Estimates for ideal, clean interfaces

At the ML-estimated r²SCAN+rVV10 level, Ti(0001) on TiAl-ended Ti3AlC(001) (antiperovskite structure) (remark: this method has passed no lab check, and failed one on pairs that react) shows a work of separation of 3.58 J/m². At the ML-estimated r²SCAN+rVV10 level, a NiSb2(010) (Pnnm)/LaYO3(110) (Pnma) junction (remark: this method failed a lab check: work of separation) shows a work of separation of 0.81 J/m². According to ML-estimated r²SCAN+rVV10, a Cs2SnCl6(100) (Fm-3m)/La2Sn2O7(100) (Fd-3m) junction has a work of separation of 0.55 J/m². At the ML-estimated r²SCAN+rVV10 level, a Ga4GeO8(001) (C2/m)/Ag2BaS2(0001) (P-3m1) junction shows a work of separation of 0.58 J/m². According to ML-estimated r²SCAN+rVV10, a TiC(100) (Fm-3m)/BaHCl(001) (P4/nmm) junction (remark: this method failed a lab check: work of separation) has a work of separation of 0.47 J/m². At the ML-estimated r²SCAN+rVV10 level, a Cu2GeTe3(010) (Imm2)/PdCoO2(01-15) (R-3m) junction shows a work of separation of 1.44 J/m². According to ML-estimated r²SCAN+rVV10, Ibam V6Si5(011) on P63/mmc Ho(10-10) has a work of separation of 3.24 J/m². According to ML-estimated r²SCAN+rVV10, an AuSn4(010) (Ccce)/FePd(101) (P4/mmm) junction has a work of separation of 2.19 J/m². According to ML-estimated r²SCAN+rVV10, a CdTe(110) (F-43m)/MoSe2(0001) (P63/mmc) junction has a work of separation of 0.22 J/m². At the ML-estimated r²SCAN+rVV10 level, a Mn3Ga(001) (I4/mmm)/Zn(0001) (P63/mmc) junction shows a work of separation of 2.71 J/m². At the ML-estimated r²SCAN+rVV10 level, a Pt(100) (Fm-3m)/LiZnP(110) (F-43m) junction (remark: this method failed a lab check: work of separation) shows a work of separation of 2.95 J/m². At the ML-estimated r²SCAN+rVV10 level, a Sn(100) (I41/amd)/CaWO4(101) (I41/a) junction (remark: this method failed a lab check: work of separation) shows a work of separation of 0.42 J/m².